Sr(001) on SrHfO3(001) (orthorhombic perovskite structure) | ML-r2SCAN+rVV10 (remark: this method failed a lab check) | interfacial work of separation 0.98 J/m²
Pt(001) on TeO2(101) (paratellurite structure) | ML-r2SCAN+rVV10 (remark: this method failed a lab check) | interfacial work of separation 1.03 J/m²
Cu(111) deposited on KTaO3(110) | ML-r2SCAN+rVV10 (remark: this method failed a lab check) | interfacial work of separation 0.80 J/m²
Fe(110) deposited on Ta2O5(110) | ML-r2SCAN+rVV10 (remark: this method failed a lab check) | interfacial work of separation 1.57 J/m²
Cu3Au(111) deposited on La2SiO5(−101) | ML-r2SCAN+rVV10 (remark: this method failed a lab check) | interfacial work of separation 0.89 J/m²
Cd(0001) deposited on Y2Si2O7(111) | ML-r2SCAN+rVV10 (remark: this method failed a lab check) | interfacial work of separation 0.50 J/m²
Na(110) on In2O3(01−12) (corundum structure) | ML-r2SCAN+rVV10 (remark: this method failed a lab check) | interfacial work of separation 1.57 J/m²
CuZn(110) on PtSi(111) (MnP structure) | ML-r2SCAN+rVV10 (remark: this method failed a lab check) | interfacial work of separation 2.54 J/m²
Re(0001) deposited on SrVO3(110) | ML-r2SCAN+rVV10 (remark: this method failed a lab check) | interfacial work of separation 1.76 J/m²
Au(001) deposited on TiO2-terminated SrTiO3(001) | ML-r2SCAN+rVV10 (remark: this method failed a lab check) | interfacial work of separation 0.93 J/m²
Bi(0001) on VSi2(0001) (C40 structure) | ML-r2SCAN+rVV10 (remark: this method failed a lab check) | interfacial work of separation 0.94 J/m²
W(110) deposited on TaN-terminated tungsten carbide-structured TaN(10−11) | ML-r2SCAN+rVV10 (remark: this method failed a lab check) | interfacial work of separation 4.39 J/m²